Machine-learning estimates, not calculations

ML-predicted HSE06 gives the beryllium interstitial complexed with the cobalt interstitial in molybdenite (moly disulfide) (No. 194) (remark: shallow levels aren't counted) a (+3/+2) triple donor level above the valence band of 0.39 eV.
ML-r²SCAN predicts that the sulfur–vacancy pair moving on the nitrogen sublattice in wurtzite aluminium nitride (charge state -2) has a migration barrier of 5.05 eV.
ML-HSE06 predicts that a silver atom occupying a gallium lattice site complexed with the hydrogen interstitial in zinc blende gallium monoarsenide (No. 216) has a complex binding energy (positive = bound) for Ag_Ga^{-1} + H_i^{+1} -> (Ag_Ga-H_i)^{0} of 0.9 eV.
ML-HSE06 predicts that a zirconium atom occupying a silicon lattice site complexed with the nitrogen interstitial in α-quartz silicon(IV) oxide (No. 154) has a complex binding energy (positive = bound) for Zr_Si^{0} + N_i^{0} -> (Zr_Si-N_i)^{0} of 0.42 eV.
estimated HSE06 predicts that a magnesium atom occupying a zirconium lattice site complexed with the cobalt interstitial in m-zirconium(IV) oxide has a complex binding energy (positive = bound) for neutral pair from neutral constituents of 5.53 eV.
ML-estimated HSE06 predicts that Ag on Ga's site next to Sc on Ga's site in InGaZnO4 (P2/m) (an ordered alloy) has a complex binding energy (positive = bound) for Ag_Ga^{-2} + Sc_Ga^{0} -> (Ag_Ga-Sc_Ga)^{-2} of 0.08 eV.
ML-HSE06 predicts that an yttrium atom occupying a hafnium lattice site complexed with an oxygen-site vacancy in hafnon (hafnium(IV) silicate) has a complex binding energy (positive = bound) for neutral pair from neutral constituents of 3.41 eV.
ML-HSE06 predicts that a rhenium atom occupying a boron lattice site complexed with the sodium interstitial in c-boron nitride has a complex binding energy (positive = bound) for Re_B^{-1} + Na_i^{+1} -> (Re_B-Na_i)^{0} of 1.79 eV.
ML-estimated r²SCAN gives the arsenic–vacancy pair moving on the beryllium sublattice in wurtzite beryllium monoxide (charge state +1) a migration barrier of 2.79 eV.
ML-predicted HSE06 predicts that a beryllium atom occupying a hafnium lattice site complexed with an yttrium atom occupying a hafnium lattice site in monoclinic hafnium(IV) oxide has a complex binding energy (positive = bound) for Be_Hf^{+1} + Y_Hf^{+1} -> (Be_Hf-Y_Hf)^{+2} of 1.32 eV.
estimated HSE06 predicts that Be on Al's site next to Fe on Al's site in α-Al2O3 (R-3c) has a complex binding energy (positive = bound) for Fermi energy at the valence band edge of -0.64 eV.
ML-predicted HSE06 predicts that tungsten at a substitutional site complexed with the hydrogen interstitial in cubic diamond (carbon) has a complex binding energy (positive = bound) for W_C^{0} + H_i^{0} -> (W_C-H_i)^{0} of 2.63 eV.
ML-HSE06 predicts that a magnesium atom occupying a zinc lattice site complexed with the manganese interstitial in sphalerite (zinc monosulfide) has a complex binding energy (positive = bound) for Mg_Zn^{0} + Mn_i^{+3} -> (Mg_Zn-Mn_i)^{+3} of 0.08 eV.
ML-HSE06 predicts that a lithium atom occupying a lanthanum lattice site complexed with an aluminum-site vacancy in rhombohedral perovskite lanthanum aluminium oxide has a complex binding energy (positive = bound) for Li_La^{-2} + V_Al^{-1} -> (Li_La-V_Al)^{-3} of 0.4 eV.
surrogate HSE06 predicts that a bromine atom occupying an oxygen lattice site complexed with a tungsten atom occupying a tin lattice site in rutile tin(IV) oxide has a complex binding energy (positive = bound) for Br_O^{+1} + W_Sn^{0} -> (Br_O-W_Sn)^{+1} of 0.34 eV.
surrogate r²SCAN predicts that the sodium–vacancy pair moving on the carbon sublattice in 3C-carborundum (charge state +1) has a migration barrier of 5.45 eV.
ML-estimated HSE06 gives gallium at a substitutional site complexed with the oxygen interstitial in germanium-I a complex binding energy (positive = bound) for neutral pair from neutral constituents of 0.12 eV.
ML-predicted HSE06 predicts that Sb on Si's site next to interstitial Cr in diamond cubic Si (Fd-3m) (remark: shallow levels aren't counted) has a (+2/+1) double donor level above the valence band of 0.7 eV.
estimated HSE06 predicts that a silver atom occupying a germanium lattice site complexed with an antimony atom occupying a germanium lattice site in rutile germanium(IV) oxide (No. 136) has a complex binding energy (positive = bound) for Fermi energy at the conduction band edge of 1.2 eV.
ML-predicted HSE06 gives a cadmium atom occupying a lanthanum lattice site complexed with a gallium atom occupying an oxygen lattice site in A-type lanthanum sesquioxide (remark: shallow levels aren't counted) a (−1/−2) double acceptor level above the valence band of 3.47 eV.
surrogate HSE06 predicts that a rhenium atom occupying a boron lattice site complexed with a silicon atom occupying an arsenic lattice site in cubic boron monoarsenide (No. 216) (remark: shallow levels aren't counted) has a (+1/0) donor level above the valence band of 1.09 eV.
ML-estimated HSE06 predicts that a rhenium atom occupying a tungsten lattice site complexed with a rhenium atom occupying a tungsten lattice site in 2H-tungsten(IV) selenide has a complex binding energy (positive = bound) for Fermi energy at the valence band edge of -0.48 eV.
ML-estimated HSE06 gives an antimony atom occupying a copper lattice site complexed with a strontium atom occupying a copper lattice site in cubic Cu2O (red copper oxide) (No. 224) a complex binding energy (positive = bound) for Sb_Cu^{0} + Sr_Cu^{+1} -> (Sb_Cu-Sr_Cu)^{+1} of 0.26 eV.
estimated HSE06 gives a boron atom occupying a gallium lattice site complexed with the iron interstitial in wurtzite gallium mononitride a complex binding energy (positive = bound) for B_Ga^{0} + Fe_i^{+2} -> (B_Ga-Fe_i)^{+2} of 1.29 eV.
estimated HSE06 predicts that a calcium atom occupying an yttrium lattice site complexed with a zinc atom occupying an yttrium lattice site in bixbyite yttrium sesquioxide has a complex binding energy (positive = bound) for Ca_Y^{-1} + Zn_Y^{-3} -> (Ca_Y-Zn_Y)^{-4} of -0.62 eV.
estimated HSE06 predicts that P on Si's site next to Ta on Si's site in β-Si3N4 (P63/m) (remark: shallow levels aren't counted) has a (−2/−3) triple acceptor level above the valence band of 5.43 eV.
ML-predicted HSE06 gives a silicon atom occupying an indium lattice site complexed with the nitrogen interstitial in cubic diindium trioxide (remark: shallow levels aren't counted) a (+2/+1) double donor level below the conduction band of 0.82 eV.
ML-estimated HSE06 predicts that a tin atom occupying a zinc lattice site complexed with the nickel interstitial in wurtzite zinc monoxide (No. 186) has a complex binding energy (positive = bound) for Fermi energy at the conduction band edge of 0.54 eV.
ML-estimated HSE06 predicts that a silver atom occupying a tungsten lattice site complexed with an antimony atom occupying a tungsten lattice site in 2H-tungsten(IV) sulfide (No. 194) (remark: shallow levels aren't counted) has a (−1/−2) double acceptor level above the valence band of 0.82 eV.